Approximate values from a learned model for materials that may not exist (not calculations)

ML-r2SCAN+rVV10 and r2SCAN run on Ge2SeS [Pmc21, #26] finished: effective g_33 along the optimum direction = 61 mV m/N
ML-r2SCAN+U and PBEsol+U run on CaCoTeO6 [P312, #149] finished: effective g_33 along the optimum direction = 17 mV m/N
ML-r2SCAN run on YNiBi [F-43m] finished: effective g_33 along the optimum direction = 14 mV m/N
ML-r2SCAN run on Mg3BiGaO6 [R3m, #160] finished: effective g_33 along the optimum direction = 54 mV m/N
ML-r2SCAN+rVV10 and r2SCAN run on KSrAs [P-6m2] finished: effective g_33 along the optimum direction = 45 mV m/N
ML-r2SCAN+rVV10 and r2SCAN run on GeSbP [P21, #4] finished: effective g_33 along the optimum direction = 38 mV m/N
ML-r2SCAN+U and HSE06 run on LaYTiMnO6 [R3, #146] finished: effective g_33 along the optimum direction = 38 mV m/N
ML-r2SCAN run on Tl3PO4 (thallium(I) phosphate) [I-43m, #217] finished: effective g_33 along the optimum direction = 98 mV m/N
ML-r2SCAN run on Mg2Ge2AsP3 [C2, #5] finished: effective g_33 along the optimum direction = 17 mV m/N
ML-r2SCAN+rVV10 and r2SCAN run on Re3Ir3W2Se4S12 [P-6m2, #187] finished: effective g_33 along the optimum direction = 2 mV m/N
ML-r2SCAN+rVV10 and r2SCAN run on CuAlSiBi4 [I-4, #82] finished: effective g_33 along the optimum direction = 25 mV m/N
ML-r2SCAN and HSE06 run on AgBiZn2F8 [I422, #97] finished: effective g_33 along the optimum direction = 14 mV m/N
ML-r2SCAN+U run on LiInS3O8 [P3m1, #156] finished: effective g_33 along the optimum direction = 169 mV m/N
ML-r2SCAN+U and HSE06 run on SrCoW2O8 [P1, #1] finished: effective g_33 along the optimum direction = 41 mV m/N
ML-r2SCAN run on Li3PSe4 (lithium tetraselenophosphate) [I-43m, #217] finished: effective g_33 along the optimum direction = 241 mV m/N
ML-PBEsol+U run on CaZnNi6O8 [Ama2, #40] finished: effective g_33 along the optimum direction = 10 mV m/N